Approximate values from a learned model for known or invented materials (not simulated directly)

## amorphous CoFeLa alloy (atomic ratio Co:Fe:La = 73:15:12)
ML-DFT-r2SCAN results
remark: a learned potential made the glass
formation energy relative to the pure elements: 0.07 eV/atom

## amorphous Hf55Al26Si19 oxide
ML-r2SCAN+rVV10 results
remark: a learned potential made the glass
formation energy relative to the pure elements: -3.45 eV/atom

## a-SbS (atomic ratio Sb:S = 26:74)
ML-r2SCAN+rVV10 results
remark: a learned potential made the glass
formation energy relative to the pure elements: -0.06 eV/atom

## amorphous FeAlHfB alloy (atomic ratio Fe:Al:Hf:B = 61:6:5:28)
ML-DFT-r2SCAN results
remark: a learned potential made the glass
formation energy relative to the pure elements: -0.06 eV/atom

## a-Hf–Sc–La–O–N (29.7 at.% Hf, 5.2 at.% Sc, 2.2 at.% La, 47.8 at.% O and 15.1 at.% N)
ML-r2SCAN+rVV10 results
remark: a learned potential made the glass
formation energy relative to the pure elements: -3.24 eV/atom

## amorphous MoB alloy (atomic ratio Mo:B = 93:7, 2.444 g/cc)
ML-r2SCAN+rVV10 results
remark: a learned potential made the glass
formation energy relative to the pure elements: 0.41 eV/atom

## a-Hf–Lu–O–N (25 at.% Hf, 11.8 at.% Lu, 54.4 at.% O and 8.9 at.% N)
ML-r2SCAN+rVV10 results
remark: a learned potential made the glass
formation energy relative to the pure elements: -3.45 eV/atom

## a-BC:H (31 at.% B, 32 at.% C and 37 at.% H, 1.384 g/cc)
ML-r2SCAN+rVV10 results
remark: a learned potential made the glass
formation energy relative to the pure elements: 0.14 eV/atom